{"compound": "VGaO4", "space_group": "I-4", "method": "ML-r2SCAN", "hole mass (in the ab plane) [m_e]": 7.0}
{"compound": "cesium dodecachlorododecaborate", "space_group": "R-3, rhombohedral", "method": "ML-r2SCAN", "hole mass (in the ab plane) [m_e]": 16.8}
{"compound": "Pt2Pb14Ga3O8F15", "space_group": "R-3, rhombohedral", "method": "ML-r2SCAN", "hole mass (in the ab plane) [m_e]": 8.0}
{"compound": "Mg3Si2O5(OH)4", "space_group": "P63cm, hexagonal", "method": "ML-r2SCAN+rVV10", "hole mass (in the ab plane) [m_e]": 2.89}
{"compound": "Li3LaAs2", "space_group": "P-3m1", "method": "ML-r2SCAN", "hole mass (in the ab plane) [m_e]": 0.97}
{"compound": "BaPt(VO4)2", "space_group": "P-3, trigonal", "method": "ML-r2SCAN", "hole mass (in the ab plane) [m_e]": 3.8}
{"compound": "In2VI6", "space_group": "R3", "method": "ML-r2SCAN+U+rVV10", "hole mass (in the ab plane) [m_e]": 4.5}
{"compound": "K2RbCa2Cl7", "space_group": "I4/mmm, tetragonal", "method": "ML-r2SCAN+rVV10", "hole mass (in the ab plane) [m_e]": 5.0}
{"compound": "KMnSeF", "space_group": "P63mc, hexagonal", "method": "ML-r2SCAN", "hole mass (in the ab plane) [m_e]": 1.87}
{"compound": "Rb2KPu3O12", "space_group": "R-3m, rhombohedral", "method": "ML-r2SCAN", "hole mass (in the ab plane) [m_e]": 4.8}
{"compound": "Na3LiEuHo3Cu8F32", "space_group": "I422", "method": "ML-r2SCAN", "hole mass (in the ab plane) [m_e]": 33}
{"compound": "GaTaOsO6", "space_group": "P42nm, tetragonal", "method": "ML-r2SCAN+U", "hole mass (in the ab plane) [m_e]": 4.3}
{"compound": "NaCaScBr6", "space_group": "P-31c, trigonal", "method": "ML-r2SCAN+rVV10", "hole mass (in the ab plane) [m_e]": 5.4}
{"compound": "Ra4AgBr10", "space_group": "R-3m, rhombohedral", "method": "ML-r2SCAN", "hole mass (in the ab plane) [m_e]": 3.12}
{"compound": "SrCa6O(AsO4)4", "space_group": "R-3m, rhombohedral", "method": "ML-r2SCAN", "hole mass (in the ab plane) [m_e]": 11.8}
{"compound": "Sr3Cu2O4F2", "space_group": "I4/mmm", "method": "ML-r2SCAN", "hole mass (in the ab plane) [m_e]": 0.299}
{"compound": "AcHI2", "space_group": "R3m, rhombohedral", "method": "ML-r2SCAN+rVV10", "hole mass (in the ab plane) [m_e]": 1.90}
{"compound": "Sr4Cu2WMoO12", "space_group": "P4/m, tetragonal", "method": "ML-r2SCAN", "hole mass (in the ab plane) [m_e]": 2.28}
{"compound": "Ra2NCl", "space_group": "R-3m, rhombohedral", "method": "ML-r2SCAN+rVV10", "hole mass (in the ab plane) [m_e]": 1.93}
{"compound": "yttrium oxyfluoride", "space_group": "P4/nmm, tetragonal", "method": "ML-r2SCAN", "hole mass (in the ab plane) [m_e]": 1.55}
{"compound": "Zn3UN4", "space_group": "I4/mmm, tetragonal", "method": "ML-r2SCAN", "hole mass (in the ab plane) [m_e]": 0.73}
{"compound": "Lu4V3AsO16", "space_group": "P3121", "method": "ML-r2SCAN", "hole mass (in the ab plane) [m_e]": 7.1}
{"compound": "BaMnF6", "space_group": "R-3, rhombohedral", "method": "ML-r2SCAN+U", "hole mass (in the ab plane) [m_e]": 6.8}
{"compound": "K3PaSn2O6", "space_group": "P-3m1, trigonal", "method": "ML-r2SCAN", "hole mass (in the ab plane) [m_e]": 1.21}